formula & space group & theory & average phonon frequency ⟨ω⟩ [1/cm] \\
\hline
GdDySb6F36 & C2/m & ML-r2SCAN+rVV10 & 306 \\
Na3Fe(CuO4)2 & C2/c & ML-r2SCAN+U & 342 \\
Nb2Ru3Zn2 & R3m & ML-DFT-r2SCAN & 172 \\
MgNb2O4 & Pm & ML-DFT-r2SCAN & 390 \\
Mn2Pd15W4 & P-31m & ML-DFT-r2SCAN & 145 \\
Sr8Ga3CoSb4O24 & P212121 & ML-DFT-r2SCAN & 319 \\
Y2ZrZn6 & P6/mmm & ML-DFT-r2SCAN & 139 \\
Y3Al3TiS8 & R-3m & ML-r2SCAN+rVV10 & 218 \\
PdTiCrO4 & Cm & ML-DFT-r2SCAN & 367 \\
ZnAu2F8 & C2/m & ML-DFT-r2SCAN & 269 \\
Lu2Fe3W2N6O26 & C2/c & ML-r2SCAN+U & 500 \\
Li6BiO8 & P3 & ML-DFT-r2SCAN & 361 \\
Au2BiN3 & Cmc2_1 & ML-DFT-r2SCAN & 331 \\
B5Sb3O3 & Pmm2 & ML-r2SCAN+rVV10 & 495 \\
TmAlS2 & C2/c & ML-DFT-r2SCAN & 212 \\
MnV2O6 & Pbcn & ML-r2SCAN+U & 398 \\